Surrogate-model predictions

Cmce Ga(001) on P21/c As2S3(010) by ML-r2SCAN+rVV10 (remark: this method failed a lab check: work of separation) → work of separation 0.4 J/m²
Heusler Co2MnGe(111) on rock-salt MgO(100) by ML-r2SCAN+rVV10 (remark: this method failed a lab check: work of separation) → work of separation 1.4 J/m²